K5NaN2 [R-3m] by ML-r²SCAN+rVV10 => formation energy with spin-orbit coupling -0.04 eV/atom